Estimates, from a fitted model

Columns: ML-estimated forbidden gap [eV]; ML-estimated bulk modulus [GPa]
orthorhombic HoFe0.33Cr0.67O3 (Pnma) | 2.09 191
Sr2PdTiS6 | 0.90 57
cubic Li0.98Rb0.02Br (Fm-3m) | 7.38 25.5
FeSb1.84Ge0.16Te | 0.30 62
BaAgSeF | 2.49 53
BaEu0.1La0.9AuSe3 | 1.97 47.8
CuInS0.34Se1.66 | 1.02 58
Fe0.2Ca1.8AlPbF9 | 5.03 67
RbYSe2 | 3.23 39.3
Cd0.56Ca0.44O | 3.33 126
NaBe4P3 | 1.68 63
Be(SbS2)2 | 1.85 24.3
rhombohedral Be2Si0.85Te0.15O4 (R-3) | 6.33 175
Ho0.15Yb0.85Mg2Bi2 | 0.21 38.7
Na0.99Ag0.01SbS2O8 | 4.28 28.1
tetragonal Zr0.9Sc0.1O1.9174 (P4_2/nmc) | 5.44 186
Sr2CaO2 | 1.22 46.8
Na4Ag9S12Sb4 | 2.00 29.6
Sc3HSe2O9 | 4.96 70
Cu1.69Al0.9Se1.31 | 1.99 65
CdIn2GeAs4 | 0.45 64
CsKNb4O11 | 3.49 88
Ca4BrCl3O4 | 4.63 35.7
Cs2Sb8Se3 | 1.08 18.4
tetragonal GaCuSe0.31S1.69 (I-42d) | 2.28 88
Cs2Te0.5Se0.5I6 | 1.45 12.7
Cu0.53Fe0.54Cr2.05Se3.8S0.2 | 0.61 71
Sr5TaNb3O15 | 4.02 127
Ga0.7Zn0.3P0.61S0.39 | 2.40 79
GaSb0.12As0.88 | 1.09 71
Na2SiIn2Se6 | 2.64 23.0
Bi1.01Sb0.99Te1.7Se1.3 | 0.20 44.8